Output of a DFT surrogate for known or invented materials (not simulated directly)

ML-r²SCAN+rVV10 run on In1 Na1 S6 Se2 Sn3 (P-3m1, trigonal) finished: bulk modulus = 36.1 GPa